Rough figures, taken from calculations and perturbed at random.

According to approximate DFT-r2SCAN, the migration energy (E_m) for three-dimensional transport for Ca migration by the interstitial mechanism in InP (F-43m, zinc-blende, charge +2) equals 1.43 eV.
For interstitial Hf (Hf_{i}) diffusion in garnet YAG (Ia-3d, cubic, +2 charge state), the approximate DFT-r2SCAN migration energy (E_m) for three-dimensional transport is 2.42 eV.
In approximate r²SCAN+rVV10 with HSE06 band edges, the conduction band discontinuity ΔE_c (positive if higher in the film) associated with a film of YOF(0001) on CuPN2(110) is 1.5 eV.
At the approximate DFT-HSE06 level, the binding energy of the complex (neutral pair from neutral constituents, > 0 is attractive) for Be on Ga's site next to Sn on Ga's site in β-Ga2O3 (C2/m) is about 3.5 eV.
Approximate DFT-r2SCAN | vacancy-mediated W diffusion on the Nb sublattice in bcc niobium (Im-3m, cubic) | impurity-vacancy binding energy (positive for attraction) | 0.13 eV
At the approximate DFT-HSE06 level, the charge-state transition level (3+/0) under the CBM for the N-Nb pair (N_{O}–Nb_{Zr}) in baddeleyite (zirconia) is about 3.08 eV.
With exchange and correlation described by approximate r²SCAN+rVV10 with HSE06 band edges, the conduction band discontinuity ΔE_c (positive if higher in the top layer) for a bilayer with HfS2 on top of Mo0.75W0.25Se2 is -1.2 eV.
For Pm-3m YZn(100) on R-3m NaHoS2(10-14) (remark: this method failed a lab check: a barrier's change between two metals on one substrate; 4f levels left out), the p-type SBH at the approximate r²SCAN+rVV10 with HSE06 band edges level of theory is about 2.70 eV.
With exchange and correlation described by approximate r²SCAN (VASP, relaxed), the electron barrier height shift for Al in a void of the film (site 2, with 1 Mo and 5 Si as neighbours) at a contact of amorphous Mo0.33Si0.67 on Si, sample 3 is -0.06 eV.
At the approximate r²SCAN+rVV10 level, the ideal work of separation (W_sep) for TaB(101) covered by K(110) is about 0.5 J m-2.
System: the N-P pair (N_{Te}–P_{Te}) in zinc-blende ZnTe; functional: approximate DFT-HSE06; binding energy of the complex (neutral pair from neutral constituents, > 0 is attractive): about 0.1 eV.
According to approximate DFT-HSE06, the binding energy of the complex (neutral pair from neutral constituents, > 0 is attractive) for Al on Sn's site next to In on Sn's site in rutile SnO2 (P42/mnm) equals 0.55 eV.
